Estimated by a model fitted to DFT

Compound	Theory	Remark	Work of separation [J/m²]
Pm-3m VTc(111) on Fd-3m LuIr2(100)	ML-predicted r2SCAN+rVV10	-	4.8
cubic PdCu3(110) on tetragonal Hf3Si2(100)	ML-predicted r2SCAN+rVV10	-	4
Fe(110) on W2C(111) (ζ-Fe2N structure)	ML-predicted r2SCAN+rVV10	this method has passed no lab check, and failed one on pairs that react	4.2
TaN(10-10) [P-62m] on orthorhombic Ta3N5(001)	ML-predicted r2SCAN+rVV10	this method failed a lab check: work of separation	3.7